Estimates, from a fitted model

For each compound: ML-estimated highest phonon frequency [wavenumbers]; ML-estimated Debye θ [K]; ML-estimated volume per atom [Å³]; ML-estimated bulk modulus [gigapascals]; ML-estimated melting temperature [kelvin]
Ba3MgTi4MoO15, 880, 450, 12.9, 113, 1600
Zn0.37Cd0.63Se, 220, 210, 26, 57, 1400
Co0.982Cr1.996Sc0.01Al0.004O4, 690, 580, 10.3, 209, 2400
Ca3WSe6, 310, 200, 27, 40.2, 1300
Mg2As0.63P1.37O7, 1200, 630, 11.1, 112, 1500
SrZr2O5, 770, 520, 13.6, 146, 2500
Zn2As0.4P0.6HO5, 2500, 390, 11.1, 79, 1200
NaS3, 500, 240, 23, 15.6, 510
K2Hg2H2I4Br2O, 1200, 100, 31, 13.4, 510
Y2Pb2O7, 680, 410, 13.6, 163, 1800
Cs3INS3, 1200, 120, 36, 13.5, 730
SrZr(SiO3)3, 1100, 560, 13.5, 117, 1900
Ce0.02Y0.98B5.9, 1300, 690, 9.8, 168, 2600
Se2PdBr6, 290, 120, 31, 11.3, 460
ZnSiBi, 360, 200, 24, 49.8, 710
Sb2TeO6, 790, 310, 14.1, 55, 1100
TaSiS, 450, 410, 16.1, 132, 1900
orthorhombic Bi2SO6 (Pca2_1, orthorhombic), 1200, 290, 13.5, 74, 1100
Ca4Ti4N7I3, 810, 340, 17.9, 70, 1700
BaTi(GeO3)3, 940, 440, 14.1, 101, 1600
rhombohedral PrOF (R-3m, rhombohedral), 440, 390, 15.1, 124, 2300
AuC6, 2000, 390, 11.3, 96, 1400
RbGaI4, 220, 110, 44, 10.5, 630
Sr2V6Cu6WO26, 990, 410, 12.8, 83, 1400
rhombohedral K4GeP2 (R-3m, rhombohedral), 380, 230, 32, 19.4, 930
Lu6NiBr10, 240, 160, 29, 28.0, 1200
Na5IrO6, 620, 380, 12.0, 57, 1100
tetragonal Zr1.0104Mn0.0091Hf0.0006Si0.9709P0.0073O4 (I4_1/a, tetragonal), 910, 720, 9.9, 244, 2000
CaGe2(BO4)2, 1100, 560, 11.0, 103, 1500
Rb2MnBr4, 180, 140, 35, 15.5, 810
K2Pd0.1Pt0.9Cl6, 350, 170, 26, 15.9, 730
LaPrV3Ag3O12, 860, 310, 14.2, 89, 1300